These calculated values have been blurred a little, so none is exact

{"compound": "GeO2", "space_group": "P3121", "system": "Cl migration by the interstitial mechanism, α-quartz, charge +1", "method": "approximate r²SCAN", "migration barrier (along [0 0 1]) [eV]": 0.39}
{"compound": "c-In2O3", "system": "pair made of carbon substituting for oxygen and fluorine substituting for oxygen (CO–FO)", "method": "approximate HSE", "binding energy (positive if they attract) (C_O(+2) + F_O(+1) + 4 e⁻ → C_O–F_O(-1)) [eV]": 0.49}
{"compound": "ordered Hf0.5Zr0.5O2", "space_group": "Pc", "system": "pair made of carbon substituting for oxygen and gallium substituting for hafnium (CO–GaHf), ordered arrangement of the alloy atoms", "method": "approximate HSE", "transition level above valence band (+1/-3) [eV]": 3.43}
{"compound": "cubic Sc2O3", "system": "pair made of nitrogen substituting for oxygen and zirconium substituting for scandium (NO–ZrSc)", "method": "approximate HSE", "binding energy (positive if they attract) (N_O(-1) + Zr_Sc(+1) → N_O–Zr_Sc(0)) [eV]": 0.53}
{"compound": "zircon-type HfSiO4", "system": "pair made of boron substituting for silicon and titanium substituting for hafnium (BSi–TiHf)", "method": "approximate HSE", "remark": "the host may rearrange around B_Si–Ti_Hf(+2)", "binding energy (positive if they attract) (B_Si(+1) + Ti_Hf(+1) → B_Si–Ti_Hf(+2)) [eV]": 0.3}
{"compound": "β-Ga2O3", "space_group": "C2/m", "system": "C on O's site next to F on O's site", "method": "approximate HSE", "remark": "C_O–F_O(+5) may not be converged", "binding energy (positive if they attract) (C_O(+4) + F_O(+1) → C_O–F_O(+5)) [eV]": -1.27}
{"compound": "theta-Al2O3", "system": "pair made of nitrogen substituting for oxygen and a vacancy on the oxygen sublattice (NO–VO)", "method": "approximate HSE", "remark": "a lower state of N_O–v_O(+2) may be missing", "transition level above valence band (+2/+1) [eV]": 0.94}
{"compound": "m-HfO2", "system": "pair made of carbon substituting for oxygen and tungsten substituting for hafnium (CO–WHf)", "method": "approximate HSE", "remark": "C_O–W_Hf can rearrange into a lower defect", "transition level above valence band (0/-1) [eV]": 4.23}
{"compound": "Si-I", "system": "pair made of a carbon substitutional and a carbon interstitial (C(Si)–C(i))", "method": "approximate HSE", "remark": "at or just beyond a band edge in HSE06", "transition level above valence band (+1/0) [eV]": -0.27}
{"compound": "wurtzite GaN", "space_group": "P63mc", "system": "S on N's site next to interstitial F", "method": "approximate HSE", "remark": "F_i can rearrange into a lower defect", "binding energy (positive if they attract) (Fermi level at the conduction band's bottom) [eV]": 0.55}
{"compound": "beta-Si3N4", "space_group": "P63/m", "system": "carbon substituting for nitrogen (CN)", "method": "approximate HSE", "transition level above valence band (0/-1) [eV]": 1.6}
{"compound": "wurtzite AlN", "space_group": "P63mc", "system": "pair made of carbon substituting for nitrogen and oxygen substituting for nitrogen (CN–ON)", "method": "approximate HSE", "transition level above valence band (+1/0) [eV]": 1.34}
{"compound": "2H-MoS2", "system": "vacancy on the molybdenum sublattice (VMo)", "method": "approximate HSE", "remark": "v_Mo(-3) may not be converged", "transition level below conduction band (-2/-3) [eV]": -0.03}
{"compound": "cubic GaP", "system": "pair made of silicon substituting for gallium and a vacancy on the phosphorus sublattice (SiGa–VP)", "method": "approximate HSE", "remark": "Si_Ga–v_P can rearrange into a lower defect; v_P can rearrange into a lower defect", "binding energy (positive if they attract) (Si_Ga(+1) + v_P(-1) → Si_Ga–v_P(0)) [eV]": 0.36}
{"compound": "3C-SiC", "system": "pair made of aluminum substituting for silicon and aluminum substituting for silicon (AlSi–AlSi)", "method": "approximate HSE", "remark": "Al_Si(0) may not be converged", "binding energy (positive if they attract) (Al_Si(0) + Al_Si(0) → Al_Si–Al_Si(0)) [eV]": -0.13}
{"compound": "monoclinic ZrO2", "space_group": "P21/c", "system": "migration of the copper interstitial, q = +1", "method": "approximate r²SCAN", "migration barrier (within the (1 0 0) plane) [eV]": 1.95}